These calculated values have been blurred a little, so none is exact.

For the segregation energy (from the interior of In0.5Ga0.5As) of substitutional Be on the Ga or In site at the In0.5Ga0.5As/InP(001) heterointerface (1.43 × 10¹⁴ atoms per square centimeter), approximate DFT-r2SCAN yields about 0.1 eV.
For the interface between Al0.25Ga0.75N and the GaN(0001) substrate, the valence band offset (Al0.25Ga0.75N less GaN) expected from approximate DFT-HSE06 is about -0.05 eV.
In the approximate r2SCAN+rVV10 with HSE06 band edges description of a bilayer with InOBr on top of ZrSeS, the electron barrier from the lower sheet into the upper is about 0.37 eV.
Approximate DFT-HSE06 metastable transition level below conduction band (-1/-2) for C_O–N_O in ferroelectric orthorhombic hafnium(IV) oxide: 1.64 eV.
The segregation energy per defect obtained with approximate r2SCAN (Ansatz, grain ang: 15, mesh ang: 32, relaxed ang: 10) for the Co Σ19(331) GB with N_i at site 1 is -0.29 eV.
Density functional theory with approximate r2SCAN+rVV10 with HSE06 band edges puts the conduction offset (film less substrate) for tetragonal SrO2(001) on top of orthorhombic CaNb2O6(010) at 1.04 eV.
